{"formula": "SrWO4 (101) on a Ca2PI (10-11) substrate", "xc": "ML-r2SCAN+rVV10 with HSE06 band edges", "VBM of SrWO4 relative to Ca2PI [eV]": -3.74}
{"formula": "SiSe2 (silicon diselenide)", "sg": "Pna21", "case": "(110)-oriented surface", "xc": "ML-DFT-r2SCAN", "surface formation energy [J/m^2]": 0.46}